Machine-learning estimates for known or invented materials (not first-principles results).

When C13H13ClN2OS (P-1, #2) is calculated with ML-r²SCAN+rVV10, the splitting between the lowest and second-lowest conduction bands is 0.06 eV.
When Br3 Fe3 I1 S1 Zn3 (P321, #150) is calculated with ML-r²SCAN+rVV10, the splitting between the lowest and second-lowest conduction bands is 0.18 eV.
When C12H32Si2O9 (C2, #5) is calculated with ML-r²SCAN+rVV10, the splitting between the lowest and second-lowest conduction bands is 0.54 eV.
We ran ML-r²SCAN+rVV10 on C1 Hf6 I12 (R-3, #148) and found that its splitting between the lowest and second-lowest conduction bands is 0.09 eV.
When C7H8NiIN2O2 (P-1, #2) is calculated with ML-r²SCAN+rVV10, the splitting between the lowest and second-lowest conduction bands is 0.21 eV.
We ran ML-r2SCAN on calcium monoaluminate (Pnma, #62) and found that its splitting between the lowest and second-lowest conduction bands is 0.16 eV.
We ran ML-r²SCAN+rVV10 on phosphorus(III) oxide (P21/m, #11) and found that its splitting between the lowest and second-lowest conduction bands is 0.06 eV.
When C14H12I2HgRh2O4 (C2/c, #15) is calculated with ML-r²SCAN+rVV10, the splitting between the lowest and second-lowest conduction bands is 0.01 eV.
We ran ML-r2SCAN on Lu2SiO4F2 (Pnma) and found that its splitting between the lowest and second-lowest conduction bands is 0.68 eV.
When ScNb3(VO4)6 (R3) is calculated with ML-r2SCAN, the splitting between the lowest and second-lowest conduction bands is 0.04 eV.
We ran ML-r2SCAN on Cs4K3RbLa8O16 (C2) and found that its splitting between the lowest and second-lowest conduction bands is 0.41 eV.
When As1 Au1 F4 O1 (P21/c, #14) is calculated with ML-r2SCAN, the splitting between the lowest and second-lowest conduction bands is 0.35 eV.
When Cl1 H15 N12 O3 (P-1, #2) is calculated with ML-r²SCAN+rVV10, the splitting between the lowest and second-lowest conduction bands is 0.08 eV.
When CsAuH3 (I4/mmm) is calculated with ML-r2SCAN, the splitting between the lowest and second-lowest conduction bands is 0.94 eV.
When Al1 Cu1 Hf1 S4 (Imma, #74) is calculated with ML-r2SCAN, the splitting between the lowest and second-lowest conduction bands is 0.45 eV.
We ran ML-r2SCAN on K2 Se3 Zr1 (C2/m, #12) and found that its splitting between the lowest and second-lowest conduction bands is 0.08 eV.